Estimated by a model fitted to DFT

[ML-estimated r2SCAN+rVV10] cubic CoSi(100)/hexagonal CdS(11-20) interface (remark: this method failed a lab check: work of separation): ideal work of separation = 1.03 J m⁻²
[ML-estimated r2SCAN+rVV10] hexagonal WC(10-10)/cubic LaPd3(110) interface: ideal work of separation = 3.42 J m⁻²
[ML-estimated r2SCAN+rVV10] cubic YPt3(110)/trigonal HfTe2(0001) interface: ideal work of separation = 1.53 J m⁻²
[ML-estimated r2SCAN+rVV10] Li2O(111) (antifluorite structure)/Pt3Sn(111) interface (remark: this method failed a lab check: a work of adhesion's change between two substrates): ideal work of separation = 0.72 J m⁻²
[ML-estimated r2SCAN+rVV10] cubic Mo3Al2C(110)/cubic Li(110) interface: ideal work of separation = 2.44 J m⁻²
[ML-estimated r2SCAN+rVV10] cubic Cr(110)/cubic AlSb(110) interface (remark: this method failed a lab check: work of separation): ideal work of separation = 2.22 J m⁻²
[ML-estimated r2SCAN+rVV10] hexagonal Ti(0001)/tetragonal CaZnF4(101) interface (remark: this method failed a lab check: work of separation): ideal work of separation = 2.76 J m⁻²
[ML-estimated r2SCAN+rVV10] TaN-terminated Ta2N(−12−11) (ε-Fe2N structure)/Ag(001) interface (remark: this method has passed no lab check, and failed one on pairs that react): ideal work of separation = 2.68 J m⁻²
[ML-estimated r2SCAN+rVV10] cubic TbHg(111)/hexagonal BN(0001) interface (remark: this method failed a lab check: work of separation): ideal work of separation = 0.56 J m⁻²
[ML-estimated r2SCAN+rVV10] tetragonal K2PdCl4(100)/hexagonal LaSeF(0001) interface: ideal work of separation = 0.83 J m⁻²
[ML-estimated r2SCAN+rVV10] cubic HfB12(100)/orthorhombic ZrSi2(001) interface: ideal work of separation = 2.85 J m⁻²
[ML-estimated r2SCAN+rVV10] hexagonal Mo2GaC(10-10)/cubic ScNiSb(110) interface (remark: this method failed a lab check: work of separation): ideal work of separation = 1.74 J m⁻²
[ML-estimated r2SCAN+rVV10] cubic MgS(100)/orthorhombic ZnSiN2(010) interface: ideal work of separation = 2.09 J m⁻²
[ML-estimated r2SCAN+rVV10] orthorhombic FeP2(010)/rhombohedral RbYS2(10-14) interface: ideal work of separation = 0.49 J m⁻²
[ML-estimated r2SCAN+rVV10] Pnma MoGe2(100) on R-3 CrI3(0001) (remark: this method failed a lab check: work of separation): ideal work of separation = 0.43 J m⁻²
[ML-estimated r2SCAN+rVV10] I4/mcm Mo2B(101) on P63/mmc Zr(0001): ideal work of separation = 4.83 J m⁻²